| Compound | Symmetry | Case | Theory | Remark | Result |
|---|---|---|---|---|---|
| Na5MgSbO6 | P-31c, No. 163 | - | ML-DFT (r2SCAN) | without LO-TO splitting | highest phonon wavenumber at q = 0 (without LO–TO splitting) 620 cm^-1 |
| CoNi2Sn2S2 | C2/m, No. 12 | - | ML-DFT (r2SCAN) | - | formation energy from the elements -0.30 eV per atom |
| Sr2Ca4Hf3Zr3N12(001) | I-4m2, No. 119 | - | ML-DFT (r2SCAN) | - | VBM depth below vacuum 2.45 eV |
| Zr2Cr4Si5 | Ibam | - | ML-DFT (r2SCAN) | - | ωp 1.61 eV |
| non-crystalline 66.1Ta2O5-7.8Y2O3-17.4TiO2-8.7SiO2 (mol%) | - | - | ML-r2SCAN+rVV10 | a learned potential made the glass | E 93 GPa |
| Os contact on H-terminated diamond(111) | - | - | ML-DFT (r2SCAN) | - | interfacial energy 2.56 J/m² |
| TaNi2 on 4H-SiC(0001) | - | - | ML-r2SCAN with HSE06 band edges | this method failed a lab check | Schottky barrier height for electrons 1.42 eV |
| Ca2Ga | Pnma, No. 62 | - | ML-DFT (r2SCAN) | - | estimated Eg 0.00 eV |
| ZnCd2HgSe3S | Ima2, No. 46 | - | ML-DFT (r2SCAN) | - | B0 56 GPa |
| LiIrF6 | R-3 | - | ML-DFT (r2SCAN) | without LO-TO splitting | highest phonon wavenumber at q = 0 (without LO–TO splitting) 670 cm^-1 |
| Bi11Co2O20 | P1, No. 1 | - | ML-r2SCAN+U | - | shear modulus 27.5 GPa |
| La3Y6Zn2P7 | I4/mmm | - | ML-DFT (r2SCAN) | without LO-TO splitting | highest phonon wavenumber at q = 0 (without LO–TO splitting) 304 cm^-1 |
| Ge6H4BaN2O5 | P-1, No. 2 | - | ML-r2SCAN+rVV10 | - | average electron effective mass 1.54 m0 |
| LaMn4B4 | P2/c | (110) surface | ML-DFT (r2SCAN) | - | vacuum work function 2.65 eV |
| a-Zr46Co36Nb18 | - | - | ML-DFT (r2SCAN) | a learned potential made the glass | material density 7.59 g/cm^3 |
| non-crystalline Ge6Ga5S28Se61 | - | - | ML-r2SCAN+D3 | a learned potential made the glass | estimated Eg excluding tail states 1.67 eV |
| Sr0.5Pb0.5SnO3/BiIn0.5Y0.5O3 heterojunction, (001) orientation, at the in-plane lattice constant of NdScO3 | - | - | an ML model of a dielectric-dependent hybrid with spin–orbit coupling | this method failed a lab check | conduction band offset Ec(second layer) − Ec(first layer) 0.83 eV |
| SrZnIn2Ca | I4mm | - | ML-DFT (r2SCAN) | - | shear modulus 22.3 GPa |
| BaTiO3 | R3m, No. 160 | aluminum dopant on a titanium site | ML-r2SCAN with HSE06 band edges | further charges may be stable | charge-state transition level (0/1−) referenced to the VBM 0.79 eV |
| AlAs0.9375P0.0625/In0.375Ga0.625P on GaAs(001) | - | - | ML-HSE06 with spin–orbit coupling | this method failed a lab check | valence band offset Ev(first layer) − Ev(second layer) -0.15 eV |
| Tl2Sn3HO6F | P2/m, No. 10 | - | ML-DFT (r2SCAN) | - | B0 35.0 GPa |
| Ta5N6 | P63/mcm | (11-21) surface | ML-r2SCAN+rVV10 | - | specific surface energy 2.55 J/m² |
| Pb(001)/Y-ended YB2(0001) interface | - | - | ML-r2SCAN+rVV10 | this method failed a lab check | work of separation W_sep 1.85 J/m² |
| Ag2UO4 | I4/mmm, No. 139 | - | ML-DFT (r2SCAN) | - | hole eff. mass 2.22 m0 |
| SrTcO3 | I4/mcm | - | ML-PBE0 | - | static dielectric constant κ 23.3 |
| NbOCl2 bilayer | - | - | ML-r2SCAN+rVV10 | this method failed a lab check | ideal work of separation 0.218 J/m² |
| hexagonal Re(10-10) on a rhombohedral ZrCl2(0001) substrate | - | - | ML-r2SCAN+rVV10 with HSE06 band edges | this method failed a lab check | Schottky barrier height for electrons 0.84 eV |
| In0.0625Al0.5625Ga0.375N/In0.125Al0.375Ga0.5N heterojunction, (0001) orientation, at the in-plane lattice constant of Al0.8125Ga0.1875N | - | - | ML-HSE06 with spin–orbit coupling | this method failed a lab check | conduction band offset Ec(second layer) − Ec(first layer) -0.44 eV |
| Cd3Ti2O7 | Cmc21, No. 36 | - | ML-hybrid DFT (HSE06) | - | optical permittivity ε_opt 5.38 |
| SrF2(111) | Fm-3m, No. 225 | from the bulk band edges | ML-hybrid DFT (HSE06) | - | VBM depth below vacuum 9.36 eV |
| Ca3MgCuPd3Rh8 | P4/mmm, No. 123 | - | ML-DFT (r2SCAN) | - | ωp 4.35 eV |
| Ag5Fe4CoAs5 | P4/n, No. 85 | - | ML-DFT (r2SCAN) | - | B0 85 GPa |